2L-MoCoTeO6
functional: ML-r²SCAN+rVV10
remark: this method failed a lab check
work of separation: 0.543 J/m²

2L-Al2S3
functional: ML-r²SCAN+rVV10
remark: this method failed a lab check
work of separation: 0.322 J/m²

2L-FeSb2O3Br2
functional: ML-r²SCAN+rVV10
remark: this method failed a lab check
work of separation: 0.278 J/m²

bilayer CdCl2
functional: ML-r²SCAN+rVV10
remark: this method failed a lab check
work of separation: 0.181 J/m²

2L-V2O5
functional: ML-r²SCAN+rVV10
remark: this method failed a lab check
work of separation: 0.435 J/m²

2L-NiBr2
functional: ML-r²SCAN+rVV10
remark: this method failed a lab check
work of separation: 0.220 J/m²

2L-P2Te2S
functional: ML-r²SCAN+rVV10
remark: this method failed a lab check
work of separation: 0.321 J/m²

2L-ThNBr
functional: ML-r²SCAN+rVV10
remark: this method failed a lab check
work of separation: 0.368 J/m²

2L-CuC6N6H4O2
functional: ML-r²SCAN+rVV10
remark: this method failed a lab check
work of separation: 0.263 J/m²

2L-SrHI
functional: ML-r²SCAN+rVV10
remark: this method failed a lab check
work of separation: 0.251 J/m²

2L-AlS
functional: ML-r²SCAN+rVV10
remark: this method failed a lab check
work of separation: 0.225 J/m²

2L-NbReTe3
functional: ML-r²SCAN+rVV10
remark: this method failed a lab check
work of separation: 0.348 J/m²

2L-MnTe
functional: ML-r²SCAN+rVV10
remark: this method failed a lab check
work of separation: 0.318 J/m²

2L-TaPd2Te3
functional: ML-r²SCAN+rVV10
remark: this method failed a lab check
work of separation: 0.367 J/m²

2L-FeBr2
functional: ML-r²SCAN+rVV10
remark: this method failed a lab check
work of separation: 0.214 J/m²

2L-Bi2Te2S
functional: ML-r²SCAN+rVV10
remark: this method failed a lab check
work of separation: 0.289 J/m²